Estimates for ideal, clean interfaces

Compound	Theory	Remark	Result
Ga(010) on C(0001) (graphite structure)	surrogate r2SCAN+rVV10	this method failed its lab check	reversible work per unit area to separate the interface into two free surfaces 0.28 J/m2
tetragonal W2B (001) deposited on tetragonal Mn2Au (001)	surrogate r2SCAN+rVV10	-	work per unit area to separate the interface into two free surfaces 4.4 J/m2
Fm-3m Ca(100) on P63/mmc Lu(10-10)	surrogate r2SCAN+rVV10	-	work per unit area to separate the interface into two free surfaces 1.47 J/m2
MAX-phase Zr2InN (0001) deposited on cubic FeCo (110)	surrogate r2SCAN+rVV10	-	work per unit area to separate the interface into two free surfaces 4.7 J/m2
bcc V (110) deposited on rhombohedral KTbS2 (10-14)	surrogate r2SCAN+rVV10	this method failed a lab check: work of separation	work per unit area to separate the interface into two free surfaces 2.07 J/m2
tetragonal Ta2Se (001) deposited on B27-TiB (001)	surrogate r2SCAN+rVV10	-	work per unit area to separate the interface into two free surfaces 1.35 J/m2
orthorhombic Ca2SnO4 (010) deposited on tetragonal MnF2 (100)	surrogate r2SCAN+rVV10	-	work per unit area to separate the interface into two free surfaces 1.21 J/m2
cubic ScSb (100) deposited on cubic TaC (100)	surrogate r2SCAN+rVV10	-	work per unit area to separate the interface into two free surfaces 1.03 J/m2
β′-TaRu (110) deposited on tetragonal BaNb7O9 (001)	surrogate r2SCAN+rVV10	-	work per unit area to separate the interface into two free surfaces 2.41 J/m2
hexagonal Ho (10-10) deposited on CsCl-type PrCd (100)	surrogate r2SCAN+rVV10	-	work per unit area to separate the interface into two free surfaces 2.32 J/m2
tetragonal TiAlN2 (001) [rock salt (100)] deposited on monoclinic Gd3BiO3 (20-1)	surrogate r2SCAN+rVV10	this method failed a lab check: work of separation	work per unit area to separate the interface into two free surfaces 1.65 J/m2
P42/mnm GeO2(100) on Fm-3m BaO(100)	surrogate r2SCAN+rVV10	-	work per unit area to separate the interface into two free surfaces 0.53 J/m2
cubic Rb2S (110) deposited on tetragonal NiF2 (110)	surrogate r2SCAN+rVV10	-	work per unit area to separate the interface into two free surfaces 0.65 J/m2
C15 HfMo2 (111) deposited on monoclinic ZnV2O6 (10-1)	surrogate r2SCAN+rVV10	this method failed a lab check: work of separation	work per unit area to separate the interface into two free surfaces 3.72 J/m2
tetragonal CuInS2 (101) deposited on tetragonal Sr2ZnN2 (001)	surrogate r2SCAN+rVV10	-	work per unit area to separate the interface into two free surfaces 0.59 J/m2
cubic ScS (100) deposited on tetragonal Ba3TiS5 (001)	surrogate r2SCAN+rVV10	this method failed a lab check: work of separation	work per unit area to separate the interface into two free surfaces 0.61 J/m2
P63/mmc Ti2AlN(0001) on I4/mcm CuAl2(110)	surrogate r2SCAN+rVV10	-	work per unit area to separate the interface into two free surfaces 4.01 J/m2
cubic Ca (100) deposited on tetragonal TaO2 (110)	surrogate r2SCAN+rVV10	-	work per unit area to separate the interface into two free surfaces 1.88 J/m2
hexagonal Ta4AlC3 (0001) deposited on hexagonal LaSeF (10-14)	surrogate r2SCAN+rVV10	this method failed a lab check: work of separation	work per unit area to separate the interface into two free surfaces 1.65 J/m2
MAX-phase Ti2GaN (0001) deposited on cubic Li2Te (111)	surrogate r2SCAN+rVV10	this method failed a lab check: work of separation	work per unit area to separate the interface into two free surfaces 1.23 J/m2
cubic Pd13Te3 (100) deposited on rock-salt NaI (100)	surrogate r2SCAN+rVV10	this method failed a lab check: work of separation	work per unit area to separate the interface into two free surfaces 0.73 J/m2
Cmcm TlI(010) on P63mc CdS(10-10)	surrogate r2SCAN+rVV10	-	work per unit area to separate the interface into two free surfaces 0.36 J/m2
orthorhombic YGe (111) deposited on rhombohedral MgAl2Se4 (0001)	surrogate r2SCAN+rVV10	this method failed a lab check: work of separation	work per unit area to separate the interface into two free surfaces 0.41 J/m2
I-42d CuGaSe2(101) on R-3m Sr2NI(0001)	surrogate r2SCAN+rVV10	-	work per unit area to separate the interface into two free surfaces 0.27 J/m2